Properties predicted by machine learning (not simulated directly):

Crystal & Theory & Remark & Electron barrier [eV] \\
\hline
amorphous P0.9B0.1O2.4/monolayer WSe2 & ML-r²SCAN with hybrid band edges & a learned potential made the glass; this method failed a lab check & 1.91 \\
amorphous Al0.7Zr0.3O1.5 on 4H-SiC & ML-r²SCAN with hybrid band edges & a learned potential made the glass; this method failed a lab check & 0.96 \\
amorphous Sn0.8B0.2O1.38N0.35/monolayer WS2 & ML-r²SCAN with hybrid band edges & a learned potential made the glass; this method failed a lab check & -0.32 \\
amorphous Hf0.1Si0.9O2/Ga2AsP & ML-r²SCAN with hybrid band edges & a learned potential made the glass; this method failed a lab check & 3.43 \\